Surrogate-model predictions

Q: What does estimated r2SCAN+rVV10 give for cubic magnesium aluminate (100)/cubic barium oxide (100)?
A: The work of separation is 1.62 J/m².

Task: estimate the estimated r2SCAN+rVV10 result for B2 TiRe (110)/orthorhombic hafnium disilicide (010).
Answer: work of separation 5.1 J/m²

Task: estimate the estimated r2SCAN+rVV10 result for P4/mmm MnPt(101) on Pm-3m ZrIr3(100).
Answer: work of separation 4.74 J/m²

Task: estimate the estimated r2SCAN+rVV10 result for C15 YRh2 (111)/MAX-phase Ti2AlN (0001).
Answer: work of separation 3.81 J/m²

Q: What does estimated r2SCAN+rVV10 give for fluorite calcium fluoride (111)/orthorhombic La3TaO7 (110)?
A: The work of separation is 0.81 J/m².

Task: estimate the estimated r2SCAN+rVV10 result for cubic MgSe2 (100)/cubic lead selenide (110).
Answer: work of separation 0.4 J/m²

Task: estimate the estimated r2SCAN+rVV10 result for tetragonal niobium tetratelluride (100)/wurtz-stannite AgCd2GaS4 (110) (remark: this method failed a lab check: work of separation).
Answer: work of separation 0.34 J/m²

Q: What does estimated r2SCAN+rVV10 give for I4/mmm WSi2(001) on Fm-3m CaO(100) (remark: this method failed a lab check: work of separation)?
A: The work of separation is 0.83 J/m².

Q: What does estimated r2SCAN+rVV10 give for P63/mmc Pt2Si3(0001) on Fd-3m Ge(100) (remark: this method failed a lab check: work of separation)?
A: The work of separation is 2.17 J/m².

Task: estimate the estimated r2SCAN+rVV10 result for hexagonal AuSn (10-11)/rhombohedral RbErS2 (0001) (remark: this method failed a lab check: work of separation).
Answer: work of separation 0.44 J/m²

Task: estimate the estimated r2SCAN+rVV10 result for Fm-3m La(111) on P21/m ZrTe3(001).
Answer: work of separation 2.02 J/m²

Q: What does estimated r2SCAN+rVV10 give for Pt3Sn (111) on top of BaO-terminated barium zirconate (001) (remark: this method failed a lab check: a work of adhesion's change between two substrates)?
A: The work of separation is 0.88 J/m².

Q: What does estimated r2SCAN+rVV10 give for hexagonal nickel antimonide (0001)/hexagonal aluminum diboride (0001)?
A: The work of separation is 3.53 J/m².

Task: estimate the estimated r2SCAN+rVV10 result for I41/amd TbPO4(100) on R-3m RbSmO2(0001).
Answer: work of separation 0.53 J/m²

Q: What does estimated r2SCAN+rVV10 give for B2 HoMg (100)/orthorhombic Ir2Si (001)?
A: The work of separation is 4.11 J/m².

Q: What does estimated r2SCAN+rVV10 give for cubic TaIr3 (111)/tetragonal magnesium fluoride (101) (remark: this method failed a lab check: work of separation)?
A: The work of separation is 1.16 J/m².

Task: estimate the estimated r2SCAN+rVV10 result for Na(110) on Ni2Si(101) (Co2Si structure) (remark: this method has passed no lab check, and failed one on pairs that react).
Answer: work of separation 1.59 J/m²

Task: estimate the estimated r2SCAN+rVV10 result for fcc cobalt (111)/cubic cesium lead fluoride (100) (remark: this method failed a lab check: work of separation).
Answer: work of separation 0.67 J/m²

Task: estimate the estimated r2SCAN+rVV10 result for cubic TiRu (100)/hexagonal yttrium diboride (10-11).
Answer: work of separation 4.04 J/m²

Task: estimate the estimated r2SCAN+rVV10 result for Pnma SrHfO3(010) on P42/mnm GeO2(100).
Answer: work of separation 1.34 J/m²

Q: What does estimated r2SCAN+rVV10 give for rutile iridium oxide (110)/tetragonal iron trigallide (001) (remark: this method failed a lab check: work of separation)?
A: The work of separation is 2.76 J/m².

Task: estimate the estimated r2SCAN+rVV10 result for rhombohedral indium fluoride (01-12)/rhombohedral zinc hexafluorostannate (11-20).
Answer: work of separation 1.02 J/m²

Q: What does estimated r2SCAN+rVV10 give for Ce(001) on N-ended MoN(11−20) (δ-MoN structure) (remark: this method has passed no lab check, and failed one on pairs that react)?
A: The work of separation is 3.46 J/m².

Task: estimate the estimated r2SCAN+rVV10 result for bcc lithium (111)/hexagonal lithium phosphide (10-10) (remark: this method failed a lab check: work of separation).
Answer: work of separation 0.83 J/m²

Task: estimate the estimated r2SCAN+rVV10 result for NaTl-type LiGa (111)/bcc vanadium (110).
Answer: work of separation 2.62 J/m²

Task: estimate the estimated r2SCAN+rVV10 result for cubic tantalum carbide (100)/fluorite thorium dioxide (110) (remark: this method failed a lab check: work of separation).
Answer: work of separation 0.95 J/m²

Q: What does estimated r2SCAN+rVV10 give for orthorhombic diniobium carbide (201)/rhombohedral chromium(III) chloride (0001) (remark: this method failed a lab check: work of separation)?
A: The work of separation is 0.63 J/m².

Q: What does estimated r2SCAN+rVV10 give for orthorhombic nickel germanide (001)/monoclinic bismuth vanadate (010) (remark: this method failed a lab check: work of separation)?
A: The work of separation is 0.97 J/m².

Task: estimate the estimated r2SCAN+rVV10 result for fcc rhodium (100)/cubic cadmium telluride (110) (remark: this method failed a lab check: work of separation).
Answer: work of separation 2.09 J/m²

Q: What does estimated r2SCAN+rVV10 give for rutile ruthenium dioxide (100)/orthorhombic niobium monoboride (111)?
A: The work of separation is 4.2 J/m².

Task: estimate the estimated r2SCAN+rVV10 result for rhombohedral Ga3PO7 (11-20)/anti-Ruddlesden–Popper Ca4Bi2O (001).
Answer: work of separation 2.02 J/m²

Q: What does estimated r2SCAN+rVV10 give for Pnma GeS(001) on P21/m ZrS3(001)?
A: The work of separation is 0.25 J/m².